Neural-network predictions for possibly hypothetical materials (not first-principles results).

Sr$_{13}$Be$_4$Cd$_2$Te$_{16}$Se (space group P$\bar{1}$)
functional: ML-DD-RSH-CAM with r²SCAN's spin-orbit coupling
estimated E$_g$: 2.2 eV

Ta$_2$SiSe$_{10}$ (space group P2$_1$2$_1$2)
functional: ML-HSE06
estimated E$_g$: 1.5 eV

Cr3Cu4Ni3Rh2 (space group P1)
functional: ML-HSE06
estimated E$_g$: 0.0 eV

CuCr3(P2O7)2 (space group P21/c)
functional: ML-HSE06
estimated E$_g$: 2.7 eV

Ca$_2$MgSc$_2$GeO$_8$ (space group Pnma)
functional: ML-HSEsol
estimated E$_g$: 5.6 eV

Ti$_2$Mn$_3$In$_4$FeO$_{14}$ (space group P2/c)
functional: ML-HSE06
estimated E$_g$: 1.9 eV

Zr3Mo8SiO32 (space group C2)
functional: ML-GW (G₀W₀@r²SCAN)
estimated E$_g$: 4.9 eV

Sm$_2$Ho$_4$RuPt$_2$ (space group P$\bar{3}$m1)
functional: ML-HSE06
remark: 4f levels left out
estimated E$_g$: 0.0 eV

K3AsO4 (space group P4122)
functional: ML-GW (G₀W₀@HSE06)
estimated E$_g$: 7.2 eV

AlInH$_{12}$Br$_6$N$_4$ (space group P$\bar{1}$)
functional: ML-HSE06
estimated E$_g$: 4.2 eV

HfNb$_3$V$_9$C$_2$O$_{36}$ (space group C222)
functional: ML-HSE06
estimated E$_g$: 3.2 eV

C10H10Cl2N2Po (space group P-1)
functional: ML-HSE06
estimated E$_g$: 3.1 eV